These calculated values have been blurred a little, so none is exact.

The predicted binding energy (positive if they attract) (Lu_Hf(-1) + N_O(+2) → Lu_Hf–N_O(+1)) for the nitrogen-lutetium pair (N_O–Lu_Hf) in monoclinic HfO2 (P2_1/c, #14) (remark: the host may rearrange around Lu_Hf–N_O(+1)), using approximate DFT (r2SCAN), is about 0.7 eV.
Evaluating the binding energy (positive if they attract) (C_Si(0) + Cl_C(+3) → C_Si–Cl_C(+3)) for C on Si's site next to Cl on C's site in 4H-SiC (P63mc) (remark: C_Si–Cl_C can rearrange into a lower defect) with approximate hybrid DFT (HSE06) gives about 1.20 eV.
For reference, the approximate PBE0 binding energy (positive if they attract) (Ag_Zn(0) + N_O(+2) → Ag_Zn–N_O(+2)) for the nitrogen-silver pair (N_O–Ag_Zn) in ZnO is 2.22 eV.
The approximate hybrid DFT (HSE06) functional places the binding energy (positive if they attract) (Hf_Y(+1) + N_O(-1) → Hf_Y–N_O(0)) for the nitrogen-hafnium pair (N_O–Hf_Y) in cubic Y2O3 (Ia-3, #206) at about 0.9 eV.
